{"formula": "Si16BC14N", "sg": "No. 1", "xc": "ML-r2SCAN+rVV10", "remark": "without LO-TO splitting", "highest zone-center phonon [cm⁻¹]": 972}